Neural-network predictions for possibly hypothetical materials

- melt-quenched amorphous Se0.38S0.62: ML-r2SCAN+rVV10 (remark: a learned potential made the glass) formation energy per atom (E_form) 0.09 eV atom⁻¹
- melt-quenched amorphous Hf0.5Si0.24Sr0.19Ge0.07O1.81: ML-r2SCAN+rVV10 (remark: a learned potential made the glass) formation energy per atom (E_form) -3.35 eV atom⁻¹
- amorphous Ge84N16 oxide: ML-r2SCAN+rVV10 (remark: a learned potential made the glass) formation energy per atom (E_form) -1.68 eV atom⁻¹
- amorphous Bi68Y22Hf10 oxide: ML-r2SCAN+rVV10 (remark: a learned potential made the glass) formation energy per atom (E_form) -2.14 eV atom⁻¹
- melt-quenched amorphous Hf0.68Y0.26Al0.06O1.84: ML-r2SCAN+rVV10 (remark: a learned potential made the glass) formation energy per atom (E_form) -3.76 eV atom⁻¹
- a-W0.85Si0.15: ML-r2SCAN (remark: a learned potential made the glass) formation energy per atom (E_form) 0.29 eV atom⁻¹
- melt-quenched amorphous silicon boron oxynitride (B/(Si+B) = 0.16, N/(N+O) = 0.28): ML-r2SCAN+rVV10 (remark: a learned potential made the glass) formation energy per atom (E_form) -2.28 eV atom⁻¹
- a-Zr0.62P0.38: ML-r2SCAN (remark: a learned potential made the glass) formation energy per atom (E_form) -1.03 eV atom⁻¹
- amorphous Ge55Sr45 oxide: ML-r2SCAN+rVV10 (remark: a learned potential made the glass) formation energy per atom (E_form) -2.41 eV atom⁻¹
- melt-quenched amorphous Ge0.31As0.42Sb0.25S0.02: ML-r2SCAN+rVV10 (remark: a learned potential made the glass) formation energy per atom (E_form) 0.11 eV atom⁻¹
- melt-quenched amorphous In0.23Se0.77: ML-r2SCAN+rVV10 (remark: a learned potential made the glass) formation energy per atom (E_form) -0.27 eV atom⁻¹
- amorphous aluminum hafnium strontium oxide (Al₀.₃₉Hf₀.₃₄Sr₀.₂₇O₁.₅₃₅): ML-r2SCAN+rVV10 (remark: a learned potential made the glass) formation energy per atom (E_form) -3.46 eV atom⁻¹